Surrogate-model predictions

crystal & space group & system & functional & result \\
\hline
monoclinic hafnium oxide & P2_1/c, no. 14 & Hf vacancy adjacent to a Hf vacancy & surrogate DFT-HSE06 & binding energy (positive if they attract) (Fermi level at mid-gap) -1.72 eV \\
3C-silicon carbide & F-43m, no. 216 & In substitutional on Si adjacent to a Cr substitutional on Si & ML-estimated DFT-HSE06 & binding energy (positive if they attract) (Cr_Si(0) + In_Si(-1) → Cr_Si–In_Si(-1)) 0.06 eV \\
monoclinic zirconia & - & Zr vacancy adjacent to a Sr substitutional on Zr & surrogate DFT-HSE06 & binding energy (positive if they attract) (Fermi level at the conduction band's bottom) -0.84 eV \\